Learned estimates of DFT results for real and hypothetical materials (not calculations)

Task: estimate the ML-r²SCAN result for La4Zr2Al9Ag3 (space group P222).
Answer: predicted band gap 0.0 eV